Approximate values from a learned model for real and hypothetical materials

With ML-r2SCAN meta-GGA, we obtain for melt-quenched amorphous La₆₂Y₃₈ (remark: a learned potential made the glass) an E_form of 0.04 eV/atom. With ML-r2SCAN meta-GGA, we obtain for amorphous B78Hf11Nb5P6 (remark: a learned potential made the glass) an E_form of -0.25 eV/atom. With ML-r²SCAN+rVV10, we obtain for glassy Nb₂O₅-Lu₂O₃ (molar ratio 70:30) (remark: a learned potential made the glass) an E_form of -3.10 eV/atom. With ML-r²SCAN+rVV10, we obtain for amorphous Sb15As22S63 (remark: a learned potential made the glass) an E_form of -0.10 eV/atom. Calculations on glassy TiO₂-TeO₂-MgO (molar ratio 49:33:18) with ML-r²SCAN+rVV10 (remark: a learned potential made the glass) yield an E_form of -2.50 eV/atom. Calculations on glassy HfO₂-Al₂O₃-MgO (molar ratio 74.9:11.7:13.4) with ML-r²SCAN+rVV10 (remark: a learned potential made the glass) yield an E_form of -3.57 eV/atom. Calculations on glassy Te₆₀Sb₃₇Si₃ with ML-r²SCAN+rVV10 (remark: a learned potential made the glass) yield an E_form of 0.02 eV/atom. Calculations on glassy Se₇₁Ge₁₈Si₁₁ with ML-r²SCAN+rVV10 (remark: a learned potential made the glass) yield an E_form of -0.22 eV/atom. With ML-r²SCAN+rVV10, we obtain for amorphous Y51Co26Ca13Zr10 oxide (remark: a learned potential made the glass) an E_form of -3.30 eV/atom. Calculations on glassy Al₂O₃-Li₂O-Ta₂O₅ (molar ratio 47:41:12) with ML-r²SCAN+rVV10 (remark: a learned potential made the glass) yield an E_form of -2.94 eV/atom. Calculations on amorphous Sb26S74 with ML-r²SCAN+rVV10 (remark: a learned potential made the glass) yield an E_form of -0.06 eV/atom. Calculations on glassy Ge₅₃Ga₂₄Te₁₆Sb₇ with ML-r²SCAN+rVV10 (remark: a learned potential made the glass) yield an E_form of 0.06 eV/atom. With ML-r²SCAN+rVV10, we obtain for amorphous Ta56Se36Ge8 oxide (remark: a learned potential made the glass) an E_form of -2.31 eV/atom. Calculations on glassy Te₈₁As₁₃In₆ with ML-r²SCAN+rVV10 (remark: a learned potential made the glass) yield an E_form of 0.06 eV/atom. With ML-r²SCAN+rVV10, we obtain for glassy Ti₀.₄Al₀.₂₅Hf₀.₂₁Mg₀.₁₄O₁.₂N₀.₃₆ (remark: a learned potential made the glass) an E_form of -2.90 eV/atom. Calculations on amorphous Si58B32Nb10 with ML-r2SCAN meta-GGA (remark: a learned potential made the glass) yield an E_form of 0.20 eV/atom. Calculations on glassy S₅₂Se₂₆Si₂₂ with ML-r²SCAN+rVV10 (remark: a learned potential made the glass) yield an E_form of -0.36 eV/atom. Calculations on amorphous Ta85Y15 oxynitride with 8% N with ML-r²SCAN+rVV10 (remark: a learned potential made the glass) yield an E_form of -3.02 eV/atom. Calculations on glassy Si₀.₈₈Ca₀.₁₂O₀.₈₁N₀.₇₂ with ML-r²SCAN+rVV10 (remark: a learned potential made the glass) yield an E_form of -2.05 eV/atom. Calculations on glassy B₃₅C₆Si₅₉ (mass density 2.315 g cm⁻³) with ML-r²SCAN+rVV10 (remark: a learned potential made the glass) yield an E_form of 0.32 eV/atom. With ML-r²SCAN+rVV10, we obtain for amorphous Zn69Ge18In13 oxide (remark: a learned potential made the glass) an E_form of -1.64 eV/atom. Calculations on glassy Se₇₄S₁₈W₈ with ML-r²SCAN+rVV10 (remark: a learned potential made the glass) yield an E_form of -0.03 eV/atom. With ML-r²SCAN+rVV10, we obtain for glassy Ga₂O₃-Y₂O₃-HfO₂-ZnO (molar ratio 34.1:20.9:34.1:10.9) (remark: a learned potential made the glass) an E_form of -2.92 eV/atom. Calculations on glassy Ge₄₉Te₃₄Si₁₇ with ML-r²SCAN+rVV10 (remark: a learned potential made the glass) yield an E_form of 0.11 eV/atom.